Surrogate-model predictions

Calculations on Pb(001) on GeO2(110) (rutile structure) with surrogate r2SCAN+rVV10 (remark: this method failed a lab check: a work of adhesion's change between two substrates) yield an interfacial work of separation of 0.69 J/m².
Calculations on P4/nmm ZrS(001) on P-3m1 Sb2Te(0001) with surrogate r2SCAN+rVV10 yield an interfacial work of separation of 0.59 J/m².
With surrogate r2SCAN+rVV10, we obtain for P63/mcm Ta5N6(0001) on Pnma SnS(100) (remark: this method failed a lab check: work of separation) an interfacial work of separation of 1.99 J/m².
Calculations on P63/mmc Zn(10-10) on Im-3m W(100) with surrogate r2SCAN+rVV10 yield an interfacial work of separation of 3.63 J/m².
With surrogate r2SCAN+rVV10, we obtain for a Rh(110) (Fm-3m)/Ta(110) (Im-3m) junction an interfacial work of separation of 6.13 J/m².
Calculations on a Cu(111) (Fm-3m)/CaWO4(101) (I4_1/a) junction with surrogate r2SCAN+rVV10 (remark: this method failed a lab check: work of separation) yield an interfacial work of separation of 0.67 J/m².
Calculations on a Nb(100) (Im-3m)/MoO3(100) (Pnma) junction with surrogate r2SCAN+rVV10 (remark: this method failed a lab check: work of separation) yield an interfacial work of separation of 3.49 J/m².
Calculations on a Gd2BiO2(103) (I4/mmm)/Bi(0001) (R-3m) junction with surrogate r2SCAN+rVV10 yield an interfacial work of separation of 0.55 J/m².
With surrogate r2SCAN+rVV10, we obtain for a CaGeN2(110) (I-42d)/CaCl2(010) (Pnnm) junction an interfacial work of separation of 0.5 J/m².
Calculations on a Ti2C(100) (Fd-3m)/InP(100) (F-43m) junction with surrogate r2SCAN+rVV10 (remark: this method failed a lab check: work of separation) yield an interfacial work of separation of 3.08 J/m².
Calculations on P21/c Ba2Bi2O5(100) on I-42d CdGeAs2(100) with surrogate r2SCAN+rVV10 yield an interfacial work of separation of 0.77 J/m².
With surrogate r2SCAN+rVV10, we obtain for a Nb3B2(111) (P4/mbm)/Fe3Si(111) (Fm-3m) junction an interfacial work of separation of 4.74 J/m².
With surrogate r2SCAN+rVV10, we obtain for P21/m Pt6Si5(001) on P42/ncm AuI(001) (remark: this method failed a lab check: work of separation) an interfacial work of separation of 0.56 J/m².
Calculations on a Pd(111)/TiAl-ended Ti3AlC(001) stack with surrogate r2SCAN+rVV10 (remark: this method has passed no lab check, and failed one on pairs that react) yield an interfacial work of separation of 4.46 J/m².
With surrogate r2SCAN+rVV10, we obtain for I4/mmm In(001) on P4/mmm TaRu(111) an interfacial work of separation of 3.28 J/m².
With surrogate r2SCAN+rVV10, we obtain for Cmcm Fe3Al2Si4(001) on Cmcm ZrTe5(010) an interfacial work of separation of 1.25 J/m².
With surrogate r2SCAN+rVV10, we obtain for a PdCoO2(0001) (R-3m)/LaH2(111) (Fm-3m) junction an interfacial work of separation of 4.94 J/m².
Calculations on Fm-3m NdSe(100) on P6/mmm YGa2(11-20) with surrogate r2SCAN+rVV10 yield an interfacial work of separation of 1.42 J/m².
With surrogate r2SCAN+rVV10, we obtain for a TiGe2(111) (Fddd)/MoB2(10-14) (R-3m) junction an interfacial work of separation of 2.46 J/m².
Calculations on Fm-3m InTe(110) on C2/m SrBi2O4(100) with surrogate r2SCAN+rVV10 (remark: this method failed a lab check: work of separation) yield an interfacial work of separation of 0.33 J/m².
Calculations on a BaS3(001) (P-42_1m)/Zr3GeO8(001) (I-42m) junction with surrogate r2SCAN+rVV10 yield an interfacial work of separation of 0.66 J/m².
Calculations on a Ni(111) (Fm-3m)/Pd7Se4(010) (P2_12_12) junction with surrogate r2SCAN+rVV10 yield an interfacial work of separation of 2.73 J/m².
Calculations on a BaTiF6(01-12) (R-3m)/KI(100) (Fm-3m) junction with surrogate r2SCAN+rVV10 yield an interfacial work of separation of 0.29 J/m².
Calculations on a HfRu(111) (Pm-3m)/SrHg(100) (Pm-3m) junction with surrogate r2SCAN+rVV10 yield an interfacial work of separation of 2.78 J/m².